Values estimated by a neural network for materials that may not exist (not simulated directly)

MoIn₂CoO₆ (space group R3), 300 K by ML-r²SCAN+U → volumetric specific heat at constant volume 2.8 MJ/(m³ K)
BiRhF₆ (space group R3̄), 300 K by ML-r²SCAN+U → volumetric specific heat at constant volume 2.4 MJ/(m³ K)
InNaSe₂ (space group I4̄2d), 300 K by ML-r²SCAN → volumetric specific heat at constant volume 1.3 MJ/(m³ K)
Cu₃Ba₂NaS₅ (space group C2/m), 300 K by ML-r²SCAN → volumetric specific heat at constant volume 1.8 MJ/(m³ K)
Ga₄PbO₇ (space group Pmn2₁), 300 K by ML-r²SCAN → volumetric specific heat at constant volume 2.1 MJ/(m³ K)
Co₆SrO₁₁ (space group P6₃/mmc), 300 K by ML-r²SCAN+U → volumetric specific heat at constant volume 3.1 MJ/(m³ K)
In₂ZnO₄ (space group Fd3̄m), 300 K by ML-r²SCAN → volumetric specific heat at constant volume 2.6 MJ/(m³ K)
C₄H₆N₇NaO₂ (space group P2₁/c), 300 K by ML-r²SCAN → volumetric specific heat at constant volume 1.9 MJ/(m³ K)
PdCoAgO₄ (space group Imma), 300 K by ML-r²SCAN+U → volumetric specific heat at constant volume 2.7 MJ/(m³ K)
InSr₂SbSe₅ (space group Cmc2₁), 300 K by ML-r²SCAN+rVV10 → volumetric specific heat at constant volume 1.5 MJ/(m³ K)
Cr₂ZnO₇ (space group P1̄), 300 K by ML-r²SCAN → volumetric specific heat at constant volume 2.1 MJ/(m³ K)
LaSr₃As₃ (space group P2₁3), 300 K by ML-r²SCAN+rVV10 → volumetric specific heat at constant volume 1.4 MJ/(m³ K)